formula; functional; remark; n-type Schottky barrier height [eV]
antimonene monolayer in contact with Ni (111); ML-r2SCAN+rVV10 with HSE06 band edges; this method failed a lab check; 0.89